Estimates for ideal, clean interfaces

At the ML-predicted r2SCAN+rVV10 level, β-Co(111) deposited on hexagonal Nb5N6(0001) shows a work of separation per unit area of 2.54 J m⁻².
At the ML-predicted r2SCAN+rVV10 level, Pbcm CaNb2O4(100) on P-4m2 AlGaAs2(100) [zincblende (110)] shows a work of separation per unit area of 0.97 J m⁻².